Estimated by a model fitted to DFT

Crystal  Symmetry  System  Method  Result
In2O3  Ia-3  interstitial nickel diffusion, bixbyite, charge +1  surrogate r2SCAN  hopping barrier for long-range diffusion 0.58 eV
AlAs  -  mobile interstitial N, q = +2, zinc-blende  estimated HSE06  kinetic barrier to long-range diffusion 1.73 eV
GaSb  -  +2 state of vacancy-mediated Ca_Ga (V_Ga partner), zinc-blende  surrogate r2SCAN  migration barrier 1.77 eV
bixbyite Y2O3  -  B interstitial with charge +3  estimated r2SCAN  diffusion barrier 2 eV
GaAs  F-43m  interstitial zirconium diffusion, zinc-blende, charge +4  ML-estimated r2SCAN  migration barrier 2.13 eV
Y3Al5O12  Ia-3d  Ge migration by the interstitial mechanism, garnet, charge +4  ML-predicted r2SCAN  activation energy for migration 1.51 eV
InP  F-43m  In-site W with an adjacent In vacancy with charge -2, zinc-blende  ML-estimated HSE06  migration enthalpy 2.2 eV
diamond  -  interstitial Fe atom with charge 0  ML-estimated r2SCAN  activation energy for migration 1.26 eV